Values estimated by a neural network for possibly hypothetical materials (not simulated directly):

Q: What does ML-r2SCAN with hybrid band edges give for the a-Ta0.8Si0.2O2.06N0.23–Si interface (remark: a learned potential made the glass; this method failed a lab check)?
A: The electron tunneling barrier is 0.58 eV.

Task: estimate the ML-r2SCAN with hybrid band edges result for the a-Al0.7Si0.3O1.2N0.3–WS2 monolayer interface (remark: a learned potential made the glass; this method failed a lab check).
Answer: electron tunneling barrier 1.82 eV

Task: estimate the ML-r2SCAN with hybrid band edges result for amorphous Ti0.8Dy0.2O1.38N0.35 on GaN (remark: a learned potential made the glass; this method failed a lab check; 4f levels left out).
Answer: electron tunneling barrier 0.35 eV

Q: What does ML-r2SCAN with hybrid band edges give for the a-Ta0.6Zn0.4O1.63N0.18–GaN interface (remark: a learned potential made the glass; this method failed a lab check)?
A: The electron tunneling barrier is 1.29 eV.